Estimates, from a fitted model

Columns: ML-estimated electron effective mass [m₀]; ML-estimated volume per atom [Å³]; ML-estimated static dielectric constant; ML-estimated linear thermal expansion coefficient [10⁻⁶/K]
Ce5As2ClO10 | 7.2, 16.23, 14.7, 11.8
Rb6MnCdGa2Se8 | 0.467, 31.7, 8.4, 23.0
Cd1.15In1.7Mg0.0075Sn0.1425O4 | 0.218, 13.30, 12.7, 8.2
Cd1.45In1.1Sn0.414Pt0.036O4 | 0.195, 12.81, 15.6, 9.5
K0.6Na0.4ZnAs | 0.122, 23.8, 13.9, 24.7
Sr3N2 (strontium nitride) | 0.258, 22.8, 16.7, 15.6
Co0.04Cu0.96Br | 0.487, 23.4, 7.1, 15.3
Al0.89Ga0.11N | 0.351, 10.57, 9.3, 4.1
Cd1.45In1.1Sn0.36Ti0.09O4 (Fd-3m, cubic) | 0.222, 13.00, 16.1, 9.1
In2Cu0.95Ag0.05S3.5 | 0.187, 21.9, 12.7, 9.8
NaEr(MoO4)2 | 2.82, 13.32, 10.6, 11.7
Al0.13Ga0.87P (P63mc, hexagonal) | 0.339, 20.3, 11.0, 5.0
Ca3SbBr3 (Pm-3m) | 0.50, 31.9, 9.2, 19.5